# Approximate values from a learned model for possibly hypothetical materials

compound	space group	method	remark	result
Na₆Li₃Ca₆As₃P₄	P1, triclinic	ML-r2SCAN+rVV10	-	electron mass (along c) 0.43 m_e
RaO (radium oxide)	P2₁2₁2₁, orthorhombic	ML-r²SCAN	-	r2SCAN gap without the coupling 2.44 eV
Rh₂(TeO₄)₃	R3̄, rhombohedral	ML-r²SCAN	-	distance to the next conduction band 0.37 eV
ErMnAl₇Te₃Au₈	Fmmm, orthorhombic	ML-r²SCAN	-	resistivity times mean free path along best axis 19.0 ×10⁻¹⁶ Ω m²
V₂Ni₅Zn₅	C2/m, monoclinic	ML-r2SCAN+rVV10	-	size of the spin polarisation at Fermi level 0.7 %
Pd2CuZn3Sb3	P-62m	ML-r²SCAN	-	interband ε2 (1.5 eV) 29.4
Y4IrPd2	C2/m	ML-r²SCAN	-	states at Fermi level with spin-orbit coupling 0.626 per eV per atom
HfTiPt4Zn2	P4/mmm	ML-r²SCAN	-	mean interband ε2 from 800 to 2500 nm 37.1
Tl₃VO₄ (thallium(I) orthovanadate)	P6₃, hexagonal	ML-r²SCAN	-	largest clamped film e31f 0.272 C/m²
HoScCoSi₄Rh	P3m1, trigonal	ML-r²SCAN	probably metallic, and in good metals electrons carry most of the heat	minimum lattice thermal conductivity 1.14 W/(m K)
MoB on Ga2AsP(001)	-	ML-r2SCAN with HSE06 band edges	this method failed a lab check	hole barrier 0.75 eV
Y4Gd4O11F2	C2/c	ML-r²SCAN	-	distance to the next conduction band of its spin 0.06 eV